{"compound": "HgGa4As4O", "space_group": "#8", "system": "temperature: 300", "method": "ML-r²SCAN", "mean lattice thermal conductivity with one isotope of each element at 300 K by the Boltzmann equation in r2SCAN [W/(m K)]": 3.7}
{"compound": "La2GaSbO6", "space_group": "#225", "system": "temp. 300 K", "method": "ML-r²SCAN", "isotopically pure lattice thermal conductivity [W/(m K)]": 2.21}
{"compound": "EuP6N12H4", "space_group": "#42", "system": "temp. 300 K", "method": "ML-r²SCAN", "isotopically pure lattice thermal conductivity [W/(m K)]": 6.5}
{"compound": "MgCu6Si3Pb2S12", "space_group": "P212121", "method": "ML-r2SCAN+rVV10", "mean lattice thermal conductivity with one isotope of each element at 300 K by the Boltzmann equation in r2SCAN [W/(m K)]": 0.75}
{"compound": "Sr2LaPaP4", "space_group": "#10", "system": "temperature: 300", "method": "ML-r²SCAN", "mean lattice thermal conductivity with one isotope of each element at 300 K by the Boltzmann equation in r2SCAN [W/(m K)]": 6.6}
{"compound": "Y2MnTiS6", "space_group": "P21/c", "system": "at 300 K", "method": "ML-r²SCAN", "isotopically pure lattice thermal conductivity [W/(m K)]": 1.69}
{"compound": "RbLi2AgS4", "space_group": "#63", "method": "ML-r²SCAN", "mean lattice thermal conductivity with one isotope of each element at 300 K by the Boltzmann equation in r2SCAN [W/(m K)]": 0.97}
{"compound": "TaOBrCl2", "space_group": "#12", "system": "temp. 300 K", "method": "ML-r²SCAN", "isotopically pure lattice thermal conductivity [W/(m K)]": 2.92}
{"compound": "YGaO3", "space_group": "Pnma", "method": "ML-r²SCAN", "mean lattice thermal conductivity with one isotope of each element at 300 K by the Boltzmann equation in r2SCAN [W/(m K)]": 7.1}
{"compound": "Y2ZrO5", "space_group": "#63", "method": "ML-r²SCAN", "mean lattice thermal conductivity with one isotope of each element at 300 K by the Boltzmann equation in r2SCAN [W/(m K)]": 10.6}
{"compound": "Li2LaSm4YTe10", "space_group": "P1", "system": "at 300 K", "method": "ML-r2SCAN+rVV10", "isotopically pure lattice thermal conductivity [W/(m K)]": 1.33}
{"compound": "Bi4Te3Se3", "space_group": "R3m", "method": "ML-r2SCAN+rVV10", "mean lattice thermal conductivity with one isotope of each element at 300 K by the Boltzmann equation in r2SCAN [W/(m K)]": 1.58}
{"compound": "BaYNiO4", "space_group": "#12", "system": "temp. 300 K", "method": "ML-r2SCAN+U", "isotopically pure lattice thermal conductivity [W/(m K)]": 3.5}
{"compound": "Ca2GeO4", "space_group": "#36", "system": "temp. 300 K", "method": "ML-r²SCAN", "isotopically pure lattice thermal conductivity [W/(m K)]": 5.8}
{"compound": "NaIn(PdO3)2", "space_group": "Pnma", "system": "at 300 K", "method": "ML-r²SCAN", "isotopically pure lattice thermal conductivity [W/(m K)]": 8.8}
{"compound": "BaGeSe2", "space_group": "#14", "system": "temperature: 300", "method": "ML-r2SCAN+rVV10", "mean lattice thermal conductivity with one isotope of each element at 300 K by the Boltzmann equation in r2SCAN [W/(m K)]": 1.04}
{"compound": "KFeBr3", "space_group": "#62", "system": "temp. 300 K", "method": "ML-r2SCAN+U", "isotopically pure lattice thermal conductivity [W/(m K)]": 0.87}
{"compound": "Ag2TiSnS4", "space_group": "#82", "system": "temperature: 300", "method": "ML-r2SCAN+rVV10", "mean lattice thermal conductivity with one isotope of each element at 300 K by the Boltzmann equation in r2SCAN [W/(m K)]": 0.46}
{"compound": "GaMnTaO6", "space_group": "#102", "system": "temp. 300 K", "method": "ML-r²SCAN", "isotopically pure lattice thermal conductivity [W/(m K)]": 10.4}
{"compound": "Ga3SbSe3", "space_group": "#8", "system": "temp. 300 K", "method": "ML-r2SCAN+rVV10", "isotopically pure lattice thermal conductivity [W/(m K)]": 6.2}
{"compound": "AgBe3GaS5", "space_group": "P1", "method": "ML-r2SCAN+rVV10", "mean lattice thermal conductivity with one isotope of each element at 300 K by the Boltzmann equation in r2SCAN [W/(m K)]": 6.4}
{"compound": "cubic LiZnSb", "system": "temp. 300 K", "method": "ML-r²SCAN", "isotopically pure lattice thermal conductivity [W/(m K)]": 6.6}
{"compound": "Ca3Ta2O8", "space_group": "#64", "system": "temperature: 300", "method": "ML-r²SCAN", "mean lattice thermal conductivity with one isotope of each element at 300 K by the Boltzmann equation in r2SCAN [W/(m K)]": 4.6}
{"compound": "Sr2Ca3ZnO6", "space_group": "#143", "method": "ML-r²SCAN", "mean lattice thermal conductivity with one isotope of each element at 300 K by the Boltzmann equation in r2SCAN [W/(m K)]": 2.42}
{"compound": "La6SbPO14", "space_group": "Pnma", "system": "at 300 K", "method": "ML-r²SCAN", "isotopically pure lattice thermal conductivity [W/(m K)]": 1.65}
{"compound": "CaMgS2", "space_group": "#25", "system": "temp. 300 K", "method": "ML-r²SCAN", "isotopically pure lattice thermal conductivity [W/(m K)]": 6.8}
{"compound": "BaMnS3", "space_group": "Pnma", "system": "at 300 K", "method": "ML-r²SCAN", "isotopically pure lattice thermal conductivity [W/(m K)]": 2.84}
{"compound": "LiNbOsGe", "space_group": "#216", "system": "temperature: 300", "method": "ML-r2SCAN+rVV10", "mean lattice thermal conductivity with one isotope of each element at 300 K by the Boltzmann equation in r2SCAN [W/(m K)]": 24.2}
{"compound": "RbBeTaO4", "space_group": "#62", "system": "temperature: 300", "method": "ML-r²SCAN", "mean lattice thermal conductivity with one isotope of each element at 300 K by the Boltzmann equation in r2SCAN [W/(m K)]": 2.55}
{"compound": "AsOF3", "space_group": "#19", "system": "temp. 300 K", "method": "ML-r²SCAN", "isotopically pure lattice thermal conductivity [W/(m K)]": 1.25}
{"compound": "TiOS", "space_group": "#11", "system": "temp. 300 K", "method": "ML-r2SCAN+U", "isotopically pure lattice thermal conductivity [W/(m K)]": 8.9}
{"compound": "K4Zn2SnSi", "space_group": "#38", "system": "temperature: 300", "method": "ML-r2SCAN+rVV10", "mean lattice thermal conductivity with one isotope of each element at 300 K by the Boltzmann equation in r2SCAN [W/(m K)]": 0.97}